Machine-learning estimates, not calculations

Na on the La sublattice and the In-on-La substitution side by side in hexagonal La2O3 was studied in ML-estimated HSE06 (remark: shallow levels aren't counted), where its 0/-2 level below the conduction band minimum equals 4.06 eV.